ML-r2SCAN+rVV10 gives P-4m2 InGaP2(112) [zincblende (110)] on Fddd Sc2Se3(001) (remark: this method failed a lab check) a work of separation of 1.12 J/m².
ML-r²SCAN predicts that the monoclinic C2O3 (100) surface [P2_1/c] has an ionization energy of 7.84 eV.
ML-r²SCAN predicts that tetragonal Ca5Pd4Pt [P4/mmm] has an energy of formation of -0.72 eV/atom.
ML-r2SCAN with HSE06 band edges gives a H interstitial in monoclinic C15H15IN2O4 [Cc] (remark: further charges may be stable) a transition level above valence band (0/-1) of 2.37 eV.
ML-r2SCAN with HSE06 band edges predicts that an Er-for-Cd substitution in tetragonal Cu2CdSnSe4 [I-42m] (in the growth that favours it most) (remark: further charges may be stable) has a formation energy with Fermi level in mid gap of 1.01 eV.
ML-r²SCAN predicts that the tetragonal CuIr4B4 (510) surface [P4_2/n] has a surface energy of 1.61 J/m2.
ML-PBEsol with spin–orbit coupling predicts that tetragonal Nb8Co8Sn7Ge [P4mm] has a phonon-limited resistivity at 300 K of 104 μΩ cm.
ML-r2SCAN+rVV10 predicts that amorphous Te58S27Ag10Ge5 (remark: a learned potential made the glass) has a formation energy of 0.06 eV/atom.